Properties predicted by machine learning for materials that may not exist

| compound | symmetry | system | theory | remark | result |
|---|---|---|---|---|---|
| Fm-3m RbBr(100) on Pmn21 Cu3AsS4(010) | - | - | ML-r²SCAN+rVV10 | this method failed a lab check | work of separation 0.24 J/m² |
| AgAu5Ge | P4/mmm | - | ML-r2SCAN meta-GGA | - | plasma frequency 7.28 eV |
| TaNi₂/Ge(110) | - | - | ML-r2SCAN meta-GGA | - | interface energy 0.81 J/m² |
| Cu1 Pd2 Si1 Sn2 U3 | P3m1, trigonal | neutral Cu-site vacancy (V_{Cu}), in the copper-rich limit | ML-r2SCAN meta-GGA | - | defect formation energy 1.30 eV |